Machine-learning estimates, not calculations

{"compound": "β-gallium sesquioxide", "system": "diffusion of interstitial As, 1+ charge state", "method": "ML-estimated DFT-r2SCAN", "migration barrier [eV]": 0.54}
{"compound": "molybdenite (moly disulfide)", "space_group": "P6₃/mmc, hexagonal", "system": "Ba-Al pair (Ba_Mo–Al_Mo)", "method": "ML-predicted DFT-HSE06", "remark": "shallow levels aren't counted", "transition level above valence band (0/-1) [eV]": 0.2}
{"compound": "wurtzite gallium mononitride", "system": "Sr-O pair (Sr_Ga–O_N)", "method": "ML-predicted DFT-HSE06", "binding energy (positive if they attract) (O_N(+1) + Sr_Ga(-1) → O_N–Sr_Ga(0)) [eV]": 1.26}
{"compound": "zinc-blende ZnTe", "system": "diffusion of interstitial Zr, 2+ charge state", "method": "ML-DFT-HSE06", "migration barrier [eV]": 1.32}
{"compound": "diamond cubic elemental silicon", "system": "Se-Ag pair (Se_Si–Ag_Si)", "method": "ML-DFT-HSE06", "binding energy (positive if they attract) (Ag_Si(0) + Se_Si(+2) → Ag_Si–Se_Si(+2)) [eV]": 1.24}
{"compound": "2H-WSe2", "space_group": "P63/mmc", "system": "Ge on W's site next to Mo on W's site", "method": "ML-DFT-HSE06", "remark": "shallow levels aren't counted", "transition level above valence band (0/-1) [eV]": 0.38}
{"compound": "anatase (titanium(IV) oxide)", "system": "P-Mg pair (P_O–Mg_Ti)", "method": "ML-estimated DFT-HSE06", "binding energy (positive if they attract) (between neutral defects) [eV]": 3.94}
{"compound": "alpha-quartz silicon(IV) oxide", "system": "Fe-S pair (Feᵢ–S_O)", "method": "ML-predicted DFT-HSE06", "remark": "shallow levels aren't counted", "transition level above valence band (0/-1) [eV]": 7.43}
{"compound": "cubic Sc2O3", "space_group": "Ia-3", "system": "Fe on Sc's site next to a vacancy of O", "method": "ML-estimated DFT-HSE06", "binding energy (positive if they attract) (between neutral defects) [eV]": 1.84}
{"compound": "HfO₂ (hafnium(IV) oxide)", "space_group": "Pca2₁, orthorhombic", "system": "H-Si pair (Hᵢ–Si_O)", "method": "ML-predicted DFT-HSE06", "remark": "shallow levels aren't counted", "transition level above valence band (+1/-1) [eV]": 3.14}
{"compound": "monoclinic zirconium(IV) oxide", "system": "pair made of vanadium at an interstitial site and the O self-interstitial", "method": "ML-DFT-HSE06", "binding energy (positive if they attract) (O_i(-2) + vanadium_i(+1) → O_i–vanadium_i(-1)) [eV]": 0.8}
{"compound": "zincite (zinc monoxide)", "system": "Fe-F pair (Feᵢ–F_O)", "method": "ML-estimated DFT-HSE06", "binding energy (positive if they attract) (between neutral defects) [eV]": 0.04}